crystal & symmetry & case & method & remark & result \\
\hline
rhombohedral CaCO$_{3}$ (calcium carbonate) & R-3c, No. 167 & - & ML-r2SCAN+U & - & formation energy from the elements -2.52 eV per atom \\
ilmenite-type MnIrO$_{3}$(10-14) & - & from the bulk band edges & ML-HSE06 & - & ionization potential (IP) 6.00 eV \\
In$_{2}$O$_{3}$-GeO$_{2}$-SnO$_{2}$-WO$_{3}$ glass (20.3 mol% GeO$_{2}$, 18.8 mol% SnO$_{2}$ and 15.9 mol% WO$_{3}$, balance In$_{2}$O$_{3}$) & - & - & ML-r2SCAN+rVV10 & a learned potential made the glass & E 97 GPa \\
tetragonal Y$_{3}$AgZn$_{4}$ & P4/mmm, No. 123 & - & ML-r²SCAN & - & shear elastic modulus 34.2 GPa \\
rhombohedral GdMnNi$_{3}$Cu(11-20) & R3m, No. 160 & - & ML-r2SCAN+rVV10 & - & surface formation energy 2.09 J m-2 \\
monoclinic InAl$_{2}$Sb$_{3}$ & Cc, No. 9 & at 300 K & ML-r²SCAN & - & lattice thermal conductivity κ$_{pure}$ of isotopically pure material 16.3 W m-1 K-1 \\
rhombohedral V$_{2}$CrPd$_{3}$Pt$_{3}$(10-110) & R-3m, No. 166 & - & ML-RPBE & - & CO adsorption energy using the revised PBE functional of Hammer, Hansen and Nørskov -1.50 eV \\
Ge$_{14}$Sb$_{7}$Se$_{70}$Sn$_{9}$ glass & - & - & ML-r2SCAN+rVV10 & a learned potential made the glass & per-atom formation energy -0.18 eV per atom \\
tetragonal La$_{2}$AgGa$_{7}$ & P-4m2, No. 115 & - & ML-r²SCAN & - & Drude plasma frequency 3.18 eV \\
monoclinic Sc$_{3}$Zr$_{2}$Ag$_{2}$ & C2/m, No. 12 & - & ML-r²SCAN & - & Drude plasma frequency 2.25 eV \\
NaLiAs2O4 & I4122 & - & ML-r²SCAN & - & m$_{h}$* 2.11 m_0 \\
Ge$_{62}$S$_{8}$Te$_{18}$Zr$_{12}$ glass & - & - & ML-r2SCAN with HSE06's shift & a learned potential made the glass; this method failed a lab check & estimated optical band gap (Tauc) 0.67 eV \\
orthorhombic MgAl$_{2}$SiC$_{3}$ & Pbca, No. 61 & - & ML-r²SCAN & - & electron effective mass 0.51 m_0 \\
orthorhombic AgGaTeS & I2$_{1}$2$_{1}$2$_{1}$, No. 24 & - & ML-HSE06 with spin-orbit coupling & - & estimated VBM–CBM gap 1.46 eV \\
Zr2Si2AsTe & P4/nmm & (111) surface & ML-r²SCAN & - & work function φ 4.39 eV \\
triclinic Ba$_{16}$Sn$_{7}$PdS$_{32}$ & P1, No. 1 & - & ML-r²SCAN & - & ε$_{∞}$ (r2SCAN) 5.40 \\
Ga$_{0.625}$In$_{0.375}$As/GaP$_{0.1875}$As$_{0.8125}$ interface on a (110) GaAs substrate & - & - & ML-HSE06 with spin–orbit coupling & this method failed a lab check & VBO (first layer − the second layer) 0.26 eV \\
trigonal ErCuAlGe$_{2}$ & P3m1, No. 156 & - & ML-r²SCAN & - & shear elastic modulus 43.1 GPa \\
triclinic SrMg$_{13}$Cu$_{2}$Se$_{9}$S$_{6}$ & P1, No. 1 & C-on-Se substitution ($\mathrm{C_{Se}}$) & ML-r2SCAN+rVV10 with HSE06 band edges & further charges may be stable & acceptor level (0/-) above E$_{v}$ 1.08 eV \\
NiS & P63/mmc & - & ML-PBEsol+U & - & static dielectric constant κ 18.9 \\
orthorhombic Al$_{4}$ZnCdTe$_{6}$Se$_{2}$ & P2$_{1}$2$_{1}$2$_{1}$, No. 19 & - & ML-r2SCAN+rVV10 & - & estimated VBM–CBM gap 2.11 eV \\
tetragonal TiO$_{2}$ (titanium(IV) oxide) & P4$_{2}$/mnm, No. 136 & Nb-on-Ti substitution ($\mathrm{Nb_{Ti}}$) & ML-r2SCAN with HSE06 band edges & further charges may be stable & donor level (+/0) above E$_{v}$ 3.12 eV \\
rhombohedral NiMoF$_{6}$ & R-3, No. 148 & - & ML-r2SCAN+U & without LO-TO splitting & highest Γ-point phonon frequency 633 cm-1 \\
La4Se7O & P1 & (121) surface & ML-r²SCAN & - & surface formation energy 0.55 J m-2 \\
CsHTeO4 & P21/c & - & ML-HSE06 & - & estimated VBM–CBM gap 4.59 eV \\
HfPd5Sb2 & I4/mmm & - & ML-r²SCAN & - & Drude plasma frequency 3.62 eV \\
tetragonal Sc$_{2}$NiGa(101) & P4/mmm, No. 123 & - & ML-r²SCAN & - & work function φ 3.44 eV \\
cubic Ba$_{3}$In$_{4}$GaAgP$_{6}$ & P-43m, No. 215 & - & ML-r2SCAN+rVV10 & - & shear elastic modulus 25.6 GPa \\
trigonal Tl$_{2}$SnP$_{2}$O$_{6}$ & P-3m1, No. 164 & - & ML-r2SCAN+rVV10 & - & electron effective mass 0.56 m_0 \\
tetragonal Ag$_{2}$Be$_{9}$S$_{10}$ & P-4m2, No. 115 & - & ML-r2SCANh & without LO-TO splitting & highest Γ-point phonon frequency 703 cm-1 \\
hexagonal Rb$_{7}$Ba$_{7}$SrBr$_{22}$Cl(10-10) & P6$_{3}$mc, No. 186 & - & ML-r²SCAN & - & surface formation energy 0.19 J m-2 \\
triclinic GdTiTaO$_{6}$ (gadolinium titanium tantalate) & P-1, No. 2 & (1-10) surface, from the bulk band edges & ML-r²SCAN & - & ionization potential (IP) 7.55 eV \\